Machine-learning estimates for known or invented materials (not simulated directly)

When Ba₄HfMn₃O₁₂ (R3̄m) (for T = 300 K) is calculated with ML-r2SCAN+U, the lattice thermal conductivity is 5.4 W/(m·K).